{"compound": "Ba4Ca8Bi9Sb3", "space_group": "No. 156", "method": "ML-r²SCAN+rVV10", "ε″(633 nm)": 6.1}
{"compound": "Cu6InGe", "space_group": "No. 25", "method": "ML-r²SCAN+rVV10", "ε″(633 nm)": 7.6}